Q: What does ML-r2SCAN give for MgRuGeSn2 (P4/nmm, #129)?
A: The shear modulus is 29.8 GPa.